These calculated values have been blurred a little, so none is exact.

Within approximate r²SCAN, the partition energy (inside AlAs less inside GaAs) for B substituting for Al or Ga at the AlAs/GaAs(001) interface (1.56 × 10¹⁴ atoms per square centimeter) comes to about 0.19 eV.
Our approximate r²SCAN estimate of the migration barrier (in all three dimensions) for Nᵢ migration in fcc gold is 0.82 eV.
Question: For the F4̄3m ScAuSn(110)/Pnma Sb₂Se₃(100) heterojunction, what is the conduction offset (film less substrate) in approximate r2SCAN+rVV10 with HSE06 band edges? Answer: about 0.39 eV.
Question: For a Sr–Al defect pair (Sr_Hf–Al_Hf) in monoclinic hafnium oxide (remark: the host may rearrange around Al_Hf–Sr_Hf(-1)), what is the transition level above valence band (-1/-3) in approximate PBE0? Answer: about 2.5 eV.
If approximate HSE06 with spin–orbit coupling is used for the interface of Ga₀.₉₃₇₅Al₀.₀₆₂₅P with AlSb₀.₀₆₂₅P₀.₉₃₇₅, strained to GaP (001), the resulting electron barrier from the first layer into the second is -0.64 eV.
